Estimates, from a fitted model

For each compound: ML-estimated static dielectric constant; ML-estimated highest Γ-point phonon frequency [cm^-1]; ML-estimated modulus of compression [GPa]
Mg0.17Fe0.83O, 17.4 540 156
BaTcS4·3H2O (P6_3mc, hexagonal), 7.0 2525 20.7
CeTiNbO6, 38.4 836 132
Ta3Ti4Mn3O16, 20.0 792 151
Pb0.44Sn0.56Se, 210 68.5 49.5
SrNdGaO4, 19.5 659 139
Si3Bi2O9, 9.0 1098 56
ZnBi2S4, 39.2 327 36.8
BaO7Sn2Sr2, 17.6 735 141
Ba6Gd7Ta3O24, 25.2 724 127
Ba5Nb2Sb2O15, 24.0 835 109
TbMgPO (R-3m, rhombohedral), 16.5 451 101
BaTaH4NO4, 12.9 2859 43.6
ClO4WY, 9.5 925 63
BaTeGeO6, 9.3 717 97
Rb0.6Cs0.4F, 7.3 177 27.2
Ca4AlB3O10, 9.2 1389 104
Pr2Ge2O7, 13.3 838 126
sodium bromite, 6.2 746 24.9
Lu2Ti2S2O5, 30.3 676 130
K3HoGe2O7, 8.7 843 64
Sr5Nb3Al4BiO20, 32.0 879 134
sulfur monoxide, 4.35 947 9.1
Ca3LaTa3O12, 31.0 867 134